Surrogate-model predictions

We ran ML-predicted HSE06 on a vacancy of Al next to interstitial Be in α-Al2O3 and found that its association energy for v_Al(-1) + Be_i(+2) → v_Al–Be_i(+1) is 3.06 eV. We ran surrogate HSE06 on platinum at a silicon site paired with interstitial chromium in diamond cubic Si and found that its binding energy for Pt_Si(-1) + Cr_i(+1) → Pt_Si–Cr_i(0) is 1.33 eV. We ran ML-HSE06 on Sc on the Hf sublattice and an interstitial Cr atom on neighbouring sites in HfO2 [Pca21] and found that its stabilization energy of the pair in Sc_Hf(-1) + Cr_i(+1) → Sc_Hf–Cr_i(0) is 0.47 eV. We ran ML-HSE06 on Ni_Ga–V_Ga pair [-2] in wurtzite GaN and found that its migration barrier is 2.39 eV. When S on the O site beside a Fe_Zn substitution in B4 ZnO is calculated with ML-estimated HSE06 (remark: shallow levels aren't counted), the transition level above valence band (+1/0) is 1.81 eV. When the Li_Si-Nb_Si pair in β-Si3N4 [P63/m] is calculated with ML-estimated HSE06, the association energy for Li_Si(-2) + Nb_Si(+1) → Li_Si–Nb_Si(-1) is 1.79 eV. We ran surrogate HSE06 on the first-neighbour pair formed by O at a site normally held by F and the As_F substitutional defect in CaF2 [Fm-3m] (remark: shallow levels aren't counted) and found that its ε(+2/+1) − E_V is 3.26 eV. We ran ML-HSE06 on the first-neighbour pair formed by Zr at a site normally held by Al and one K atom in place of a host Al atom in wurtzite AlN (remark: shallow levels aren't counted) and found that its transition level above valence band (0/-1) is 1.53 eV.